ML estimates for known or invented materials (not calculations)

K2LaBiTe4 (space group P2/m) by ML-r²SCAN+rVV10 -> estimated lowest direct bandgap including spin-orbit interaction 1.28 eV